formula & symmetry & theory & efficiency of an ideal solar cell 0.5 μm thick by direct absorption [%] \\
\hline
RbSiTe$_{2}$Au & Pnnm, orthorhombic & ML-r2SCAN+rVV10 shifted to the HSE06 gap & 22.3 \\
C$_{6}$H$_{18}$Cl$_{4}$As$_{2}$Pd & P$\bar{1}$, triclinic & ML-r2SCAN+rVV10 shifted to the HSE06 gap & 1.4 \\
SbMn$_{2}$O$_{5}$ & Pbam, orthorhombic & ML-r2SCAN+U shifted to the HSE06 gap & 13.8 \\
C$_{6}$H$_{8}$I$_{4}$N$_{4}$Pt & P2$_{1}$/c, monoclinic & ML-r2SCAN+rVV10 shifted to the HSE06 gap & 14.7 \\
Be$_{2}$CdCS$_{4}$ & I$\bar{4}$2m, tetragonal & ML-r2SCAN shifted to the HSE06 gap & 3.9 \\
CaGeVF$_{6}$ & P$\bar{3}$1c, trigonal & ML-r2SCAN+U shifted to the HSE06 gap & 0.6 \\
RbMgF3 & Cmcm & ML-r2SCAN+rVV10 shifted to the HSE06 gap & 0.0 \\
Li$_{2}$CdPbF$_{8}$ (lithium cadmium lead fluoride) & I$\bar{4}$, tetragonal & ML-r2SCAN shifted to the HSE06 gap & 0.0 \\
Ga$_{3}$O$_{3}$N & R$\bar{3}$m, rhombohedral & ML-r2SCAN shifted to the HSE06 gap & 0.5 \\
C$_{12}$H$_{11}$Nb$_{3}$OMo & P$\bar{1}$, triclinic & ML-r2SCAN+rVV10 shifted to the HSE06 gap & 17.4 \\
PbCu$_{2}$SiSe$_{3}$S & I$\bar{4}$, tetragonal & ML-r2SCAN+rVV10 shifted to the HSE06 gap & 18.8 \\
C$_{17}$H$_{10}$N$_{4}$O$_{5}$ & C2/c, monoclinic & ML-r2SCAN shifted to the HSE06 gap & 4.5 \\
F$_{4}$H$_{6}$N$_{14}$Ni & P$\bar{1}$, triclinic & ML-r2SCAN+rVV10 shifted to the HSE06 gap & 0.1 \\
B$_{16}$H$_{22}$N$_{2}$O$_{4}$Mo & P$\bar{1}$, triclinic & ML-r2SCAN+rVV10 shifted to the HSE06 gap & 3.4 \\
Cu$_{2}$O$_{3}$ (copper oxide) & P$\bar{6}$2m, hexagonal & ML-r2SCAN shifted to the HSE06 gap & 19.9 \\
C$_{13}$H$_{11}$N$_{3}$O$_{7}$ & P2$_{1}$, monoclinic & ML-r2SCAN+rVV10 shifted to the HSE06 gap & 2.8 \\
C$_{10}$H$_{14}$CoP$_{8}$O$_{2}$ & C2/m, monoclinic & ML-r2SCAN+rVV10 shifted to the HSE06 gap & 6.8 \\
Si2O(AsO4)2 & Cmce & ML-r2SCAN shifted to the HSE06 gap & 0.0 \\
Mg$_{5}$Au$_{2}$O$_{8}$ (magnesium gold oxide) & I4/mmm, tetragonal & ML-r2SCAN shifted to the HSE06 gap & 0.8 \\
Tl$_{4}$I$_{3}$H & Ibca, orthorhombic & ML-r2SCAN+rVV10 shifted to the HSE06 gap & 10.8 \\
C$_{12}$F$_{8}$N$_{2}$O$_{4}$P$_{2}$ & C2/c, monoclinic & ML-r2SCAN+rVV10 shifted to the HSE06 gap & 1.3 \\
Mn$_{2}$GaCoN$_{2}$O$_{2}$ & Fmm2, orthorhombic & ML-r2SCAN shifted to the HSE06 gap & 24.1 \\
AlBaPO4 & Pnma & ML-r2SCAN shifted to the HSE06 gap & 0.0 \\
CaMgCdCl6 & P-31c & ML-r2SCAN+rVV10 shifted to the HSE06 gap & 0.0 \\
Cu$_{3}$ZrO$_{4}$ (copper zirconium oxide) & C2/m, monoclinic & ML-r2SCAN+U shifted to the HSE06 gap & 11.3 \\
Ca4BiS2 & Cmcm & ML-r2SCAN+rVV10 shifted to the HSE06 gap & 16.0 \\
Na$_{2}$MgFeH$_{6}$ (sodium magnesium iron hydride) & P$\bar{3}$m1, trigonal & ML-r2SCAN shifted to the HSE06 gap & 0.2 \\
C$_{16}$H$_{13}$CuSb$_{2}$O$_{2}$ & P$\bar{1}$, triclinic & ML-r2SCAN+rVV10 shifted to the HSE06 gap & 3.6 \\
Li-Hf-Pt-In compound LiHfPtIn & F$\bar{4}$3m, cubic & ML-r2SCAN shifted to the HSE06 gap & 10.6 \\
Ag3Sc(NO4)2 & C2/m & ML-r2SCAN shifted to the HSE06 gap & 0.3 \\
RbKNa$_{2}$I$_{4}$ (rubidium potassium sodium iodide) & P2/m, monoclinic & ML-r2SCAN+rVV10 shifted to the HSE06 gap & 0.0 \\
Ag$_{2}$Ga$_{2}$Se$_{3}$S & C2, monoclinic & ML-r2SCAN+rVV10 shifted to the HSE06 gap & 24.7 \\